Properties predicted by machine learning for materials that may not exist:

At the ML-DFT-r2SCAN level, Nb4Cu15Ag5Rh16 (Cmcm, no. 63) shows a rigidity modulus of 67 GPa.
According to ML-DFT-r2SCAN, a TiAl contact to BP(001) has an areal energy density of the interface of 0.93 J/m2.